Estimates, from a fitted model

Using FeB0.85P0.15? Its ML-estimated θ_D is 606 K. Does anyone have the ML-estimated Debye temperature of Ta0.98Zr0.02 handy?
It's 241 K.